{"formula": "AlGe2P", "sg": "Pmm2", "xc": "ML-TASK", "estimated band gap [eV]": 0.9}
{"formula": "rhombohedral Ra8Ce4GePb3O24", "sg": "R-3", "case": "V_Ce migration, ion charge: 2, path: the easiest", "xc": "ML-r2SCAN on a learned potential's paths", "Em [eV]": 3.0}
{"formula": "triclinic BiW2Se3SBr2Cl", "sg": "P-1", "case": "nitrogen incorporated on the selenium sublattice (N_Se)", "xc": "an ML model of the study of a defect (r2SCAN+rVV10, against HSE06's band edges)", "remark": "further charges may be stable", "ΔEf of the defect at midgap under optimal growth conditions for its formation [eV]": 1.7}
{"formula": "SrY2Te4", "sg": "Pnma", "case": "at 300 K", "xc": "ML-r2SCAN+rVV10", "isotopically pure lattice thermal conductivity [W/(m K)]": 1.5}